Neural-network predictions (not first-principles results):

According to ML-DFT (r2SCAN), rhombohedral MgNiGe₂O₆(10-11) surface in R3, no. 146 has an ionization energy of 6.55 eV.

At the ML-hybrid DFT (HSE06) level, tetragonal Li₂GaAlS₄ in I-4, no. 82 shows an electronic permittivity of 4.22.

At the ML-HSE06 + SOC level, a Ga₀.₇₅Al₀.₂₅As/Ge heterostructure, pseudomorphic on InP(001) (remark: this method failed a lab check) shows a hole barrier from the first layer into the second of -0.64 eV.

At the ML-RPBE level, trigonal ZrRh₂P₂(10-11) surface in P-3m1, no. 164 shows an adsorption energy of Cl by RPBE of -1.11 eV.

At the ML-r²SCAN, quasi-harmonic to first order level, triclinic La₇NbIn₇Ag₇W₅Au₇ in P-1, no. 2 shows a mean linear thermal expansion at 300 K by r2SCAN of 12.2 10⁻⁶/K.

According to ML-r²SCAN+rVV10 with HSE06 band edges, the YMg(110) [Pm-3m]/Y₃Al₅O₁₂(110) [Ia-3d] interface (remark: this method failed a lab check) has an electron barrier of 1.25 eV.

According to ML-r²SCAN with HSE06 band edges, a niobium atom occupying a silicon lattice site in cubic HfMnSi in F-43m, no. 216 (remark: further charges may be stable) has a transition level above valence band (0/-1) of 0.77 eV.

According to ML-r²SCAN+rVV10 with HSE06 band edges, GaSb(110) [F-43m] on a Ge(110) [Fd-3m] substrate, fit 2 has a valence offset (film less substrate) of -0.22 eV.

According to ML-DFT (r2SCAN), the (111) surface of TaNbC in Pca21 has a surface energy of 2.90 J/m².

At the ML-HSE06 + SOC level, a Ga₀.₈₁₂₅In₀.₁₈₇₅P/MgS₀.₅Se₀.₃₇₅Te₀.₁₂₅ heterostructure, pseudomorphic on In₀.₀₆₂₅Ga₀.₉₃₇₅As(001) (remark: this method failed a lab check) shows an electron barrier from the first layer into the second of 0.29 eV.

At the ML model of a dielectric-dependent hybrid + SOC level, a Na₀.₅K₀.₅TaO₃/SrTi₀.₅Hf₀.₅O₃ heterostructure, pseudomorphic on Sr₀.₅Pb₀.₅Hf₀.₅Sn₀.₅O₃(001) (remark: this method failed a lab check) shows a hole barrier from the first layer into the second of 0.16 eV.

According to ML-DFT (r2SCAN), the PdGe/AlP(001) interface has an interface energy of 0.96 J/m².

According to ML-r²SCAN with HSE06 band edges, a carbon atom occupying an oxygen lattice site in monoclinic K₂Nb₄VGaO₁₅ in P2/c, no. 13 (under the most favorable growth conditions for the defect) (remark: further charges may be stable) has a formation energy with Fermi level in mid gap of 2.94 eV.

According to ML-RPBE, orthorhombic Tm₅ZrPt₆(021) surface in Cmmm, no. 65 has an adsorption energy of O by RPBE of -1.64 eV.

At the ML-DFT (r2SCAN) level, Ni₈₈Ta₁₂ metallic glass (remark: a learned potential made the glass) shows a formation energy of -0.02 eV/atom.

At the ML-r²SCAN with HSE06 band edges level, the manganese vacancy in monoclinic AgAlMn₂O₆ in C2/c, no. 15 (remark: further charges may be stable) shows a transition level above valence band (+1/0) of 0.49 eV.

According to ML-DFT (r2SCAN), amorphous 80.2Sc₂O₃–19.8SnO₂ (mol%) (remark: a learned potential made the glass) has a static dielectric constant of 19.6.

At the ML-DFT (r2SCAN) level, a dilute Ca solute in tetragonal Sc in I4₁/amd, no. 141 shows a heat of solution from its element of 0.95 eV.

According to ML-DFT (r2SCAN), Ba2SO5 in I4mm has an electron effective mass of 0.63 electron masses.

According to ML-r²SCAN+rVV10, a-Al₀.₈₃Sc₀.₁₇O₀.₅₅₇N₀.₆₂₈ (remark: a learned potential made the glass) has a density of 3.21 g/cm³.

According to ML-DFT (r2SCAN), K2BeSnTe4 in I-42m (at 300 K) has an isotopically pure lattice thermal conductivity of 1.42 W/(m K).

At the ML-HSE06 + SOC level, a CdTe₀.₆₈₇₅Se₀.₃₁₂₅/Al₀.₀₆₂₅In₀.₉₃₇₅As heterostructure, pseudomorphic on InAs(001) (remark: this method failed a lab check) shows a hole barrier from the first layer into the second of -0.03 eV.

According to ML-DFT (LDA), Sr2Rh3PdSn4 in P-4m2 has a bulk modulus of 108 GPa.

At the ML-HSE06 + SOC level, Hg0.3125Mg0.6875Se/In0.5625Ga0.4375As0.125P0.25Sb0.625 on InP(001) (remark: this method failed a lab check) shows a hole barrier from the first layer into the second of -1.62 eV.

At the ML-DFT (r2SCAN) level, orthorhombic Ti₃WN₆ in Iba2, no. 45 shows an electronic permittivity by r2SCAN of 12.7.

At the ML-r²SCAN+rVV10 with HSE06 band edges level, R-3 ZnSnF6(01-12) on Fm-3m K2Pt(110) shows a valence offset (film less substrate) of -5.55 eV.

According to an ML model of a learned potential, a-Ge₂₁Ga₆S₆₃Sb₁₀ has a density of 3.06 g/cm³.

At the ML-DFT (r2SCAN) level, Ir3Al on amorphous SiO2 (remark: a learned potential made the glass) shows a unrelaxed work of separation of 0.94 J/m².

According to an ML model of a learned potential, amorphous Si39Sr37Al19Sc5 oxynitride with 40% N has a density of 3.59 g/cm³.

According to ML-r²SCAN+rVV10 with HSE06 band edges, NaBr(100) [Fm-3m] on a Si(111) [Fd-3m] substrate has a valence offset (film less substrate) of -3.31 eV.

At the ML-DFT (r2SCAN) level, trigonal Na₂SrO₂ in P-3m1, no. 164 (remark: without LO-TO splitting) shows a highest zone-center phonon of 393 cm⁻¹.

According to ML-DFT (r2SCAN), the (010) surface of Nd2WO6 in P212121 (from the bulk band edges) (remark: 4f levels left out) has an ionization energy of 6.85 eV.